Estimated by a model fitted to DFT

| crystal | theory | remark | interfacial work of separation [J/m2] |
|---|---|---|---|
| film of Li3TaO4 (001) [C2/c] on Ba2MgWO6 (100) [Fm-3m] | ML-predicted r2SCAN+rVV10 | - | 2.29 |
| film of HoHg (110) [Pm-3m] on LiPb (11-20) [R-3m] | ML-predicted r2SCAN+rVV10 | - | 1.66 |
| film of V (110) [Im-3m] on LaGa2 (10-12) [P6/mmm] | ML-predicted r2SCAN+rVV10 | - | 3.1 |
| film of GeSb2Te4 (0001) [R-3m] on Ba2Bi2O5 (10-1) [P21/c] | ML-predicted r2SCAN+rVV10 | - | 0.3 |
| film of Co2MnSi (110) [Fm-3m] on TiGa3 (001) [I4/mmm] | ML-predicted r2SCAN+rVV10 | - | 3.65 |
| film of CrB4 (101) [Pnnm] on Er (10-10) [P63/mmc] | ML-predicted r2SCAN+rVV10 | - | 3.87 |
| film of TaSe3 (001) [P21/m] on TaSb2 (001) [C2/m] | ML-predicted r2SCAN+rVV10 | - | 1.91 |
| film of Cu2GeTe3 (101) [Imm2] on RbN3 (100) [I4/mcm] | ML-predicted r2SCAN+rVV10 | this method failed a lab check: work of separation | 0.39 |
| Cd (0001)/rock salt-structured BaO (001) interface | ML-predicted r2SCAN+rVV10 | this method failed a lab check: a work of adhesion's change between two substrates | 0.66 |
| P42/mnm TaO2(100) on R-3m Ba3V2O8(0001) | ML-predicted r2SCAN+rVV10 | this method failed a lab check: work of separation | 0.45 |
| film of SrMg2N2 (10-11) [P-3m1] on SnS (100) [Pnma] | ML-predicted r2SCAN+rVV10 | - | 0.52 |
| P63/mmc Zr3Al3C5(0001) on F-43m TiNiSn(110) | ML-predicted r2SCAN+rVV10 | this method failed a lab check: work of separation | 2.78 |
| film of TiB (101) [Pnma] on Nb3Te (100) [Pm-3n] | ML-predicted r2SCAN+rVV10 | - | 3.97 |
| P-3m1 Nd2O2Se(0001) on Pnma LaYO3(110) | ML-predicted r2SCAN+rVV10 | - | 1.16 |
| film of CuAl2 (211) [I4/mcm] on Sc2C (01-11) [P-3m1] | ML-predicted r2SCAN+rVV10 | - | 2.57 |
| film of Nb3Si2 (100) [P4/mbm] on ZrO2 (11-1) [P21/c] | ML-predicted r2SCAN+rVV10 | this method failed a lab check: work of separation | 2.07 |
| Pm-3m HoTl(110) on Pnma Nb2C(201) | ML-predicted r2SCAN+rVV10 | - | 3.12 |
| film of GaP (110) [F-43m] on Ba3P2O8 (0001) [R-3m] | ML-predicted r2SCAN+rVV10 | - | 0.33 |
| film of Pt (111) [Fm-3m] on Zr5Al3C (0001) [P63/mcm] | ML-predicted r2SCAN+rVV10 | - | 5.04 |
| film of Ni2In3 (10-10) [P-3m1] on PdGe (111) [Pnma] | ML-predicted r2SCAN+rVV10 | - | 2.35 |
| film of PdSb2 (111) [Pa-3] on OsAl2 (101) [I4/mmm] | ML-predicted r2SCAN+rVV10 | this method failed a lab check: work of separation | 2.83 |
| film of V6C5 (0001) [P3112] on YbHg (110) [Pm-3m] | ML-predicted r2SCAN+rVV10 | - | 2.6 |
| film of Fe (110) [Im-3m] on V5Si3 (101) [I4/mcm] | ML-predicted r2SCAN+rVV10 | - | 4.68 |
| Sr (001)/C (001) (diamond type) interface | ML-predicted r2SCAN+rVV10 | this method failed its lab check | 1.79 |